Crystal; Space group; Case; Method; Remark; Result
trigonal NaCdTlF₆; P-31c, trigonal; -; ML-r2SCAN meta-GGA; -; energy separation to the next conduction band 0.6 eV
Ba9LaTi4Ru2O24; R-3m; -; ML-r2SCAN meta-GGA; -; T_CW -2 K
triclinic Ni₂CoTaO₆; P1, triclinic; -; ML-r²SCAN+U; -; rate of change of the band gap with pressure -3 meV/GPa
cubic La₂SnO₄; Fd-3m, cubic; temp. 300 K; ML-r²SCAN+rVV10; -; median speed of heat-carrying phonons 2.1 km s⁻¹
hexagonal Ta₅Te₈; P6₃/mmc, hexagonal; -; ML-r2SCAN meta-GGA; -; volumetric mass density 9 g/cm³
amorphous hafnium lanthanum yttrium oxynitride (La/(Hf+La+Y) = 0.23, Y/(Hf+La+Y) = 0.07, N/(N+O) = 0.05); -; -; ML-r²SCAN+rVV10; a learned potential made the glass; mean coordination of the cations 6.4
orthorhombic HoPdGa₄; Cmcm, orthorhombic; -; ML-r2SCAN meta-GGA; -; spectral extent of optical hyperbolicity 0.00 eV
tetragonal Ir₄Cu₃Ga; I4/mmm, tetragonal; -; ML-r2SCAN meta-GGA; -; predicted electronic band gap E_g with SOC included 0.0 eV